At the ML-r²SCAN level, Sc4Rh3Cu [Pmmm, orthorhombic] shows a worst-axis ρ0λ of 15.4 ×10⁻¹⁶ Ω m². At the ML-r²SCAN level, Cr2Co5Pt [Amm2, orthorhombic] shows a worst-axis ρ0λ of 16.4 ×10⁻¹⁶ Ω m². According to ML-r2SCAN+rVV10, Ca2Sb [I4/mmm] has a worst-axis ρ0λ of 429 ×10⁻¹⁶ Ω m². According to ML-r²SCAN, SrAg6Al2 [R3m, rhombohedral] has a worst-axis ρ0λ of 17.8 ×10⁻¹⁶ Ω m². At the ML-r²SCAN level, Ni8IrAg3 [P4/mmm, tetragonal] shows a worst-axis ρ0λ of 15.3 ×10⁻¹⁶ Ω m². At the ML-r²SCAN level, Sc2NbBi [P2_1/m, monoclinic] shows a worst-axis ρ0λ of 44.1 ×10⁻¹⁶ Ω m². At the ML-r²SCAN level, Y3CoPd8Au4 [P1] shows a worst-axis ρ0λ of 31.3 ×10⁻¹⁶ Ω m². According to ML-r²SCAN, Sc3Te4 [I4/mmm, tetragonal] has a worst-axis ρ0λ of 49.1 ×10⁻¹⁶ Ω m². According to ML-r²SCAN, La6Sm2Cu2Ag7 [P4/mmm] has a worst-axis ρ0λ of 24.0 ×10⁻¹⁶ Ω m². At the ML-r²SCAN level, Ir2YB6 [P6/mmm] shows a worst-axis ρ0λ of 18.7 ×10⁻¹⁶ Ω m². At the ML-r²SCAN level, Ba2AlAg3PdAu2 [R3m, rhombohedral] shows a worst-axis ρ0λ of 39.1 ×10⁻¹⁶ Ω m². According to ML-r²SCAN, ErHf3Pd4 [Pmmm, orthorhombic] has a worst-axis ρ0λ of 14.0 ×10⁻¹⁶ Ω m². According to ML-r2SCAN+rVV10, PbSn2Sb [R3m, rhombohedral] has a worst-axis ρ0λ of 14.8 ×10⁻¹⁶ Ω m². At the ML-r²SCAN level, Ca3Cu2InAl6 [R-3m] shows a worst-axis ρ0λ of 19.2 ×10⁻¹⁶ Ω m². According to ML-r²SCAN, Sc4MgRhFe2 [R-3m, rhombohedral] has a worst-axis ρ0λ of 27.3 ×10⁻¹⁶ Ω m². According to ML-r²SCAN, Hf2Mg3Ni4Ge3Ir6 [I-4, tetragonal] has a worst-axis ρ0λ of 37.4 ×10⁻¹⁶ Ω m². According to ML-r²SCAN, Zr31Ta12ZnPt4 [P63/mmc] has a worst-axis ρ0λ of 33.4 ×10⁻¹⁶ Ω m². At the ML-r²SCAN level, Ca2Rh2As [C2/c] shows a worst-axis ρ0λ of 95 ×10⁻¹⁶ Ω m². According to ML-r²SCAN, BaN4Zn2In [R-3m, rhombohedral] has a worst-axis ρ0λ of 97 ×10⁻¹⁶ Ω m². At the ML-r²SCAN level, SrAl [Fdd2, orthorhombic] shows a worst-axis ρ0λ of 100 ×10⁻¹⁶ Ω m². At the ML-r²SCAN level, Cu5Si [R32, rhombohedral] shows a worst-axis ρ0λ of 10.7 ×10⁻¹⁶ Ω m². According to ML-r²SCAN, TaNiGe [Pnma, orthorhombic] has a worst-axis ρ0λ of 24.2 ×10⁻¹⁶ Ω m². According to ML-r²SCAN, CaMgAuIn [C2/m, monoclinic] has a worst-axis ρ0λ of 23.3 ×10⁻¹⁶ Ω m². At the ML-r²SCAN level, MgAu2 [Cmcm, orthorhombic] shows a worst-axis ρ0λ of 13.4 ×10⁻¹⁶ Ω m².